1. Cu4Te2S (space group C2/m, monoclinic): ML-DFT-HSE06 estimated bandgap energy 0.00 eV
2. RbNaAg2Cl4 (space group I222): ML-DFT-HSE06 estimated bandgap energy 2.81 eV
3. Hg2MoO4 (space group P21/c): ML-DFT-HSE06 estimated bandgap energy 2.89 eV
4. C15H16N2O6 (space group P2_1, monoclinic): ML-DFT-HSE06 estimated bandgap energy 3.71 eV
5. In4SnSe4 (space group Pa-3, cubic): ML-DFT-HSE06 estimated bandgap energy 1.62 eV
6. ZrTaN3 (space group Pba2, orthorhombic): ML-DD-r2SCANH estimated bandgap energy 1.52 eV
7. ordered Cs0.5Na0.5EuBi (space group P4mm, tetragonal): ML-DFT-HSE06 estimated bandgap energy 1.22 eV
8. thallium bismuth sulfide (space group P2_1/c, monoclinic): ML-DFT-HSE06 estimated bandgap energy 1.56 eV
9. K2Sr2PaTe4 (space group C2/m): ML-DFT-HSE06 estimated bandgap energy 1.37 eV
10. Tl3Cu2F7 (space group I4/mmm, tetragonal): ML-DFT-HSE06 estimated bandgap energy 2.70 eV
11. CaReO3 (space group R-3c, rhombohedral): an ML model of an optimally tuned hybrid estimated bandgap energy 2.46 eV
12. C14H8CuN4S2 (space group C2/c): ML-DFT-HSE06 estimated bandgap energy 2.86 eV
13. BaI4 (space group P-1, triclinic): ML-DFT-HSE06 estimated bandgap energy 2.38 eV
14. ZnP2 (space group P43212): ML-DD-r2SCANH with spin-orbit coupling estimated bandgap energy 2.22 eV
15. Ta7Ni8Se2O4 (space group P6/mmm, hexagonal): ML-DFT-HSE06 estimated bandgap energy 0.00 eV
16. Na2PdSnSe4 (space group I4/mcm): ML-DFT-HSE06 estimated bandgap energy 1.71 eV
17. SiTcPtO6 (space group Pma2, orthorhombic): ML-DFT-HSE06 estimated bandgap energy 1.87 eV
18. Li4Ho2Mn2Ge2S11 (space group Cc): ML-GW (G0W0@r2SCAN) (remark: 4f levels left out) estimated bandgap energy 3.20 eV
19. C9H5O5Re (space group P-1): ML-DFT-HSE06 estimated bandgap energy 3.93 eV
20. Na2Sn2O3 (space group I2_13, cubic): ML-GW (G0W0@r2SCAN) estimated bandgap energy 2.14 eV
21. Y5AlTe4 (space group I4/m): ML-DFT-HSE06 estimated bandgap energy 0.00 eV
22. Sc2CoZnAs2O2 (space group P-4m2, tetragonal): ML-DFT-HSE06 estimated bandgap energy 0.00 eV
23. Mn2Sn5Nb4O21 (space group C2, monoclinic): ML-DFT-HSE06 estimated bandgap energy 1.90 eV
24. Mg2GaFeCl10 (space group P2_1, monoclinic): ML-DFT-HSE06 estimated bandgap energy 3.18 eV
25. Tl7GeCAs7S32 (space group P1, triclinic): ML-DFT-HSE06 estimated bandgap energy 2.41 eV
26. AuPMn2 (space group P-3m1): ML-DFT-HSE06 estimated bandgap energy 0.00 eV
27. RbSm(CO3)2 (space group P4/mbm): ML-DFT-HSE06 (remark: 4f levels left out) estimated bandgap energy 6.06 eV
28. Hf2Ta2O9 (space group P2/m, monoclinic): ML-DFT-HSE06 estimated bandgap energy 4.47 eV
29. Mg3Ga4SO12 (space group C2/m, monoclinic): an ML model of an optimally tuned hybrid with spin-orbit coupling estimated bandgap energy 6.26 eV
30. Nb4B3SbTe6As2S20 (space group P-1, triclinic): ML-DFT-HSE06 estimated bandgap energy 1.16 eV
31. C10H8N2O5 (space group Ima2): ML-DFT-HSE06 estimated bandgap energy 3.13 eV
32. AuTaS2 (space group P63/mmc): ML-DFT-HSE06 estimated bandgap energy 0.12 eV